Estimated by a model fitted to DFT

surrogate r2SCAN+rVV10 predicts that trigonal SrZn2P2 (0001) with a cubic PtAl (100) overlayer (remark: this method failed a lab check: work of separation) has a work of separation of 1.64 J/m².
surrogate r2SCAN+rVV10 gives cubic InSb (100) with a tetragonal BaTiO3 (100) overlayer a work of separation of 0.74 J/m².
surrogate r2SCAN+rVV10 gives Pnma Ni2Ge(100) on Pnma SnS(100) (remark: this method failed a lab check: work of separation) a work of separation of 1.05 J/m².
surrogate r2SCAN+rVV10 gives zircon-type CaCrO4 (110) with a ζ-Fe2N-type W2C (010) overlayer (remark: this method failed a lab check: work of separation) a work of separation of 2.43 J/m².